MnNiBi12As9S6 in P4mm, No. 99 was studied in ML-r2SCAN+rVV10, where its bulk modulus equals 51.0 GPa.
Within ML-r2SCAN+U, Mn4V2CS2F12 in P4_12_12, No. 92 is found to have an electron effective mass of 14.8 electron masses.